Task: estimate the ML-r2SCAN result for a neutral vacancy on the nitrogen sublattice in hexagonal Ti3Zn2N5 (P6_3/mmc, #194) (N-rich).
Answer: E_f 0.77 eV

Q: What does ML-r2SCAN give for a neutral vacancy on the cesium sublattice in orthorhombic Ga3Cs5 (Pbam, #55) (Cs-rich)?
A: The E_f is 0.72 eV.

Task: estimate the ML-HSE06 result for a neutral vacancy on the sulfur sublattice in orthorhombic HfY2S5 (Pnma, #62) (S-rich).
Answer: E_f 3.63 eV

Q: What does ML-r2SCAN give for a neutral vacancy on the sulfur sublattice in monoclinic MoW17TaS35 (Cm, #8) (S-rich)?
A: The E_f is 3.06 eV.

Q: What does ML-r2SCAN give for a neutral vacancy on the indium sublattice in cubic Bi4InBa4 (P-43n, #218) (In-rich)?
A: The E_f is 1.65 eV.

Q: What does ML-r2SCAN give for a neutral Ga vacancy in Rh2MnGa (Fm-3m) (Ga-rich)?
A: The E_f is 3.46 eV.

Task: estimate the ML-r2SCAN result for a neutral vacancy on the sulfur sublattice in olivine-type calcium thiosilicate (S-rich).
Answer: E_f 3.46 eV

Task: estimate the ML-r2SCAN+rVV10 result for a neutral vacancy on the mercury sublattice in orthorhombic Zn2HgTe3 (Imm2, #44) (Hg-rich).
Answer: E_f 1.49 eV